Neural-network predictions for known or invented materials (not first-principles results):

Task: estimate the ML-r²SCAN+rVV10 result for amorphous (SiO₂)₀.₇₉₅(B₂O₃)₀.₁₂(Li₂O)₀.₀₈₄ (remark: a learned potential made the glass).
Answer: mass density (ρ) 2.18 g cm⁻³

Task: estimate the ML-r²SCAN result for amorphous Fe₅₆Ta₂₂P₂₂ (at.%) (remark: a learned potential made the glass).
Answer: mass density (ρ) 9.95 g cm⁻³

Q: What does ML-r²SCAN+rVV10 give for amorphous Sn₆₁Lu₁₃S₂₆ (at.%) (remark: a learned potential made the glass)?
A: The mass density (ρ) is 6.19 g cm⁻³.

Q: What does ML-r²SCAN+rVV10 give for amorphous (WO₃)₀.₇₂₅(Ta₂O₅)₀.₁₇(TiO₂)₀.₁₀₅ (remark: a learned potential made the glass)?
A: The mass density (ρ) is 5.75 g cm⁻³.

Q: What does ML-r²SCAN+rVV10 give for amorphous Hf₀.₈₁Zr₀.₁₅Si₀.₀₄O₀.₉₃₈N₀.₇₀₈ (remark: a learned potential made the glass)?
A: The mass density (ρ) is 9.14 g cm⁻³.

Q: What does ML-r²SCAN+rVV10 give for amorphous Al₀.₄₇Zr₀.₂₈Si₀.₂₅O₀.₇₉₂N₀.₆₄₈ (remark: a learned potential made the glass)?
A: The mass density (ρ) is 3.87 g cm⁻³.

Q: What does ML-r²SCAN+rVV10 give for amorphous Ge50Si19Se31 (remark: a learned potential made the glass)?
A: The mass density (ρ) is 4.45 g cm⁻³.

Q: What does ML-r²SCAN+rVV10 give for amorphous Hf₁₀In₈Se₈₂ (at.%) (remark: a learned potential made the glass)?
A: The mass density (ρ) is 5.15 g cm⁻³.

Task: estimate the ML-r²SCAN result for amorphous W₆₆La₂₀Zr₁₄ (at.%) (remark: a learned potential made the glass).
Answer: mass density (ρ) 12.66 g cm⁻³

Q: What does ML-r²SCAN+rVV10 give for amorphous Ti41Zr34Ge14Co11 oxide (remark: a learned potential made the glass)?
A: The mass density (ρ) is 4.70 g cm⁻³.

Q: What does ML-r²SCAN+rVV10 give for amorphous ZnO–In₂O₃–Ga₂O₃ (76.5 mol% ZnO, 14.2 mol% In₂O₃, 9.3 mol% Ga₂O₃) (remark: a learned potential made the glass)?
A: The mass density (ρ) is 5.87 g cm⁻³.

Task: estimate the ML-r²SCAN+rVV10 result for amorphous (In₂O₃)₀.₅₃(Bi₂O₃)₀.₂₃(Ga₂O₃)₀.₂₄ (remark: a learned potential made the glass).
Answer: mass density (ρ) 6.97 g cm⁻³